Rough figures, taken from calculations and perturbed at random.

If you need the hole barrier for Fm3̄m PbSe(100) contacted by P2₁/c Co₂Al₉(001) (remark: this method failed a lab check: a barrier's change between two metals on one substrate), approximate r2SCAN+rVV10 with HSE06 band edges gives about 0.57 eV.
For the interface between PtSi and Si(110), with interfacial In (remark: this method failed its lab check), approximate r2SCAN with HSE06 band edges gives the hole barrier as about 0.56 eV.
Estimated hole barrier for I4₁/amd NbBO₄(110) contacted by Pm3̄m VRh₃(111) (remark: this method failed a lab check: a barrier's change between two metals on one substrate) (approximate r2SCAN+rVV10 with HSE06 band edges): about 4.06 eV.
When amorphous Al₀.₅Hf₀.₅O₁.₅N₀.₁₇ deposited on GaN (remark: a learned potential made the glass) is treated with approximate r2SCAN with hybrid band edges, the hole barrier is about 0.6 eV.
For a crystalline Nb₃Mo gate on amorphous HfSiO₄, with 7 O/nm² at the interface (remark: a learned potential made the glass; doubtful), we find the approximate r2SCAN with HSE06 band edges hole barrier to be about 4.5 eV.
Our approximate r2SCAN with HSE06 band edges estimate of the hole barrier for the interface between Ti₃AlC₂ and GaN(0001) (remark: this method failed its lab check) is 1.04 eV.
The entry for the interface between Co₂Si and H-terminated diamond(110) (remark: this method failed its lab check) records the approximate r2SCAN with HSE06 band edges hole barrier as 0.98 eV.
Checked the approximate r2SCAN+rVV10 with HSE06 band edges hole barrier for Fm3̄m Be₂C(111) contacted by Pbcn W₂C(010) (remark: this method failed a lab check: a barrier's change between two metals on one substrate) and got about 0.6 eV.
Note on the interface between Li and BeTe(001) (remark: this method failed a lab check: a barrier's change between two contacts on one III–V crystal; this method failed a lab check: a barrier's change between two nitrides or other such compounds on Si or Ge): hole barrier with approximate r2SCAN with HSE06 band edges is 2.0 eV.
Approximate r2SCAN with hybrid band edges predicts the hole barrier for amorphous Ti0.7Zn0.3O1.24N0.31 on GaN (remark: a learned potential made the glass) to be about 0.22 eV.
As for a Mo₃Cd gate on amorphous HfO₂ (remark: a learned potential made the glass; doubtful), the hole barrier with approximate r2SCAN with HSE06 band edges comes out at 4.0 eV.
The table lists the approximate r2SCAN with hybrid band edges hole barrier for amorphous Ta₀.₆Ga₀.₄O₂.₁ deposited on 4H-SiC (remark: a learned potential made the glass) as 3.16 eV.
When the interface between Ca₂N and AlN(0001) (remark: this method failed its lab check) is treated with approximate r2SCAN with HSE06 band edges, the hole barrier is 3.20 eV.
The value we adopt for the approximate r2SCAN with HSE06 band edges hole barrier of the interface between ScPt₃ and InGaP₂(001) (remark: this method failed its lab check) is 1.2 eV.
